Estimated by a model fitted to DFT

- I4/m CsAgO(100) on I41/amd LuVO4(110): surrogate r2SCAN+rVV10 work of separation 0.7 J/m²
- F-43m GaAs(110) on R-3m KNdS2(0001): surrogate r2SCAN+rVV10 work of separation 0.2 J/m²
- antimony selenide (100) (Pnma) with a Co₂MnGa(110) (Fm-3m) overlayer: surrogate r2SCAN+rVV10 (remark: this method failed a lab check: work of separation) work of separation 1.7 J/m²
- lanthanum yttrium oxide (100) (Pnma) with a tungsten diselenide (0001) (P6₃/mmc) overlayer: surrogate r2SCAN+rVV10 work of separation 0.4 J/m²
- barium iodide (100) (Pnma) with a niobium-tin(100) (Pm-3n) overlayer: surrogate r2SCAN+rVV10 (remark: this method failed a lab check: work of separation) work of separation 0.9 J/m²
- beryllium telluride (110) (F-43m) with a NbIr₃(100) (Pm-3m) overlayer: surrogate r2SCAN+rVV10 (remark: this method failed a lab check: work of separation) work of separation 2.7 J/m²
- CaAgAs(10-10) (P-62m) with a thallium(10-11) (P6₃/mmc) overlayer: surrogate r2SCAN+rVV10 (remark: this method failed a lab check: work of separation) work of separation 1.2 J/m²
- tin monosulfide (100) (Pnma) with an YGa₂(10-11) (P6/mmm) overlayer: surrogate r2SCAN+rVV10 (remark: this method failed a lab check: work of separation) work of separation 0.8 J/m²
- molybdenum disulfide (0001) (P6₃/mmc) with a TaIr₃(100) (Pm-3m) overlayer: surrogate r2SCAN+rVV10 (remark: this method failed a lab check: work of separation) work of separation 1.8 J/m²
- Ba₂PdF₆(100) (Cmce) with a rhodium(III) sulfide (100) (Pbcn) overlayer: surrogate r2SCAN+rVV10 work of separation 1 J/m²
- Pm-3m LaPd3(111) on P4/mmm MnAl(001): surrogate r2SCAN+rVV10 work of separation 2.8 J/m²
- thallium(0001) bonded to FeB-type titanium monosilicide (210): surrogate r2SCAN+rVV10 (remark: this method has passed no lab check, and failed one on pairs that react) work of separation 1.2 J/m²
- thallium fluoride (100) (Pbcm) with a molybdenum dioxide (101) (P4₂/mnm) overlayer: surrogate r2SCAN+rVV10 (remark: this method failed a lab check: work of separation) work of separation 0.7 J/m²
- dysprosium dihydride (110) (Fm-3m) with a tin(110) (I4₁/amd) overlayer: surrogate r2SCAN+rVV10 work of separation 1.3 J/m²
- zirconia(210) (Pca2₁) with an yttrium dihydride (110) (Fm-3m) overlayer: surrogate r2SCAN+rVV10 (remark: this method failed a lab check: work of separation) work of separation 1.8 J/m²
- Cu₃VS₄(100) (P-43m) with a copper diselenide (010) (Pnnm) overlayer: surrogate r2SCAN+rVV10 (remark: this method failed a lab check: work of separation) work of separation 0.7 J/m²
- I4/mmm NbGa3(001) on Pm-3m TiTc(111): surrogate r2SCAN+rVV10 work of separation 4.1 J/m²
- potassium uranate (001) (I4/mmm) with a SrAgP(10-12) (P6₃/mmc) overlayer: surrogate r2SCAN+rVV10 work of separation 0.6 J/m²
- thallium(0001) bonded to SrO-terminated cubic perovskite-type strontium titanate (001): surrogate r2SCAN+rVV10 (remark: this method failed a lab check: a work of adhesion's change between two substrates) work of separation 0.5 J/m²
- Fm-3m NdSb(100) on Fm-3m Al(111): surrogate r2SCAN+rVV10 work of separation 1.1 J/m²
- Ba₂NF(01-12) (R-3m) with a tin diselenide (0001) (P-3m1) overlayer: surrogate r2SCAN+rVV10 work of separation 0.8 J/m²
- palladium(111) bonded to orthorhombic perovskite-type calcium titanate (001): surrogate r2SCAN+rVV10 (remark: this method failed a lab check: a work of adhesion's change between two substrates) work of separation 1.2 J/m²
- zirconium oxysulfide (110) (P2₁3) with a LaCd(110) (Pm-3m) overlayer: surrogate r2SCAN+rVV10 (remark: this method failed a lab check: work of separation) work of separation 1.9 J/m²
- R3m NiS(11-20) on I4/mcm W2B(211): surrogate r2SCAN+rVV10 work of separation 3.2 J/m²
- dicobalt silicide (001) (Pnma) with a V₃Sb(100) (Pm-3n) overlayer: surrogate r2SCAN+rVV10 work of separation 4.3 J/m²
- Pt₃Sn(111) bonded to anti-anatase-type dimolybdenum nitride (001): surrogate r2SCAN+rVV10 (remark: this method has passed no lab check, and failed one on pairs that react) work of separation 3.2 J/m²
- boron subphosphide (0001) (R-3m) with a NaRhO₂(0001) (R-3m) overlayer: surrogate r2SCAN+rVV10 work of separation 0.9 J/m²
- strontium carbonate (001) (Pnma) with a titanium disulfide (0001) (P-3m1) overlayer: surrogate r2SCAN+rVV10 work of separation 0.3 J/m²
- F-43m NiMnSb(110) on P4/nmm LaOCl(001): surrogate r2SCAN+rVV10 (remark: this method failed a lab check: work of separation) work of separation 0.4 J/m²
- gallium germanium telluride (0001) (R-3m) with a neodymium aluminate (10-11) (R-3c) overlayer: surrogate r2SCAN+rVV10 work of separation 0.3 J/m²
- Pm-3m NdCd(100) on I-4 Zr3Te(110): surrogate r2SCAN+rVV10 work of separation 2.8 J/m²
- barium oxide (100) (Fm-3m) with a zirconium monosulfide (001) (P4/nmm) overlayer: surrogate r2SCAN+rVV10 (remark: this method failed a lab check: work of separation) work of separation 0.5 J/m²